Estimated by a model fitted to DFT

At the estimated DFT-HSE06 level, the phosphorus-silver pair (P_Si–Ag_Si) in 3C-silicon carbide (space group F-43m) shows an E_bind (positive means attraction) for neutral pair from neutral constituents of 2.05 eV.
At the ML-estimated DFT-HSE06 level, the scandium-phosphorus pair (Sc_Hf–P_Hf) in monoclinic hafnia shows an E_bind (positive means attraction) for (P_Hf-Sc_Hf)[-2] from P_Hf[-1] + Sc_Hf[-1] of 0.01 eV.
According to ML-predicted DFT-HSE06, the zirconium-tantalum pair (Zr_Al–Ta_Al) in AlN (aluminum nitride) has an E_bind (positive means attraction) for (Ta_Al-Zr_Al)[+2] from Ta_Al[+1] + Zr_Al[+1] of -0.17 eV.
According to ML-predicted DFT-HSE06, Mg on Ga's site next to Ta on Ga's site in wurtzite GaN (space group P63mc) has an E_bind (positive means attraction) for (Mg_Ga-Ta_Ga)[0] from Mg_Ga[-1] + Ta_Ga[+1] of 0.62 eV.